Estimates, from a fitted model

For each compound: ML-estimated bulk modulus [GPa]; ML-estimated highest optical mode frequency [cm⁻¹]
Ti2InB 123 650
Ga$_{0.5}$Fe$_{1.5}$O$_3$ 211 710
Sb(Mo3S4)2 88 440
EuPt7O12 239 680
B4 Ca1 Lu2 O20 P4 110 1300
Be2 C1 O4 96 1700
Mo3Pd2Se 202 300
P63mc B0.015C0.917SiN0.1 200 970
RbHg2PO4 40.8 1000
TlInTi3O8 113 850
Br9ISrTi2 11.8 320
Ga1 H1 O8 Si3 65 1900
Be1 Rh2 Se4 98 450
Cd1 Cl5 Cs1 Pd1 15.8 340
Fe2 Ge2 Sr1 (I4/mmm) 71 270
Ti$_2$AlHf$_{0.76}$N$_{0.24}$ 126 520
Cr$_{0.55}$W$_{0.45}$ 250 310
In3 Sc5 72 250
Ge1 In1 K1 28.1 210
Pb$_{0.037}$Zn$_{0.703}$Fe$_{0.18}$Mg$_{0.08}$Al$_2$O$_4$ 211 820
PbMnO3 91 620
Ba4GaCN5 59 1500
Ba$_{0.95}$Sr$_{0.05}$Ho$_2$Te$_4$ 41.0 160
K1 O8 S2 Tm1 44.9 1200